ML estimates for real and hypothetical materials (not calculations)

ML-r²SCAN with hybrid band edges run on amorphous Ca0.7Nb0.3O1.45 on monolayer WSe2 (remark: a learned potential made the glass; this method failed a lab check) finished: conduction-band offset ΔEc (barrier for electrons) = 2.26 eV
ML-r²SCAN with hybrid band edges run on monolayer WS2 covered by a-SiO0.44N1.04 (remark: a learned potential made the glass; this method failed a lab check) finished: conduction-band offset ΔEc (barrier for electrons) = 1.90 eV
ML-r²SCAN with hybrid band edges run on amorphous Ga2Mg2O5 on monolayer MoTe2 (remark: a learned potential made the glass; this method failed a lab check) finished: conduction-band offset ΔEc (barrier for electrons) = 1.07 eV
ML-r²SCAN with hybrid band edges run on In2AsP covered by a-TiO0.8N0.8 (remark: a learned potential made the glass; this method failed a lab check) finished: conduction-band offset ΔEc (barrier for electrons) = 1.07 eV